# Estimates from a network trained on simulations for possibly hypothetical materials

ML-r2SCAN meta-GGA gives a GaSb3O6(010) slab in Cmc2_1, orthorhombic an ionisation energy of 6.28 eV.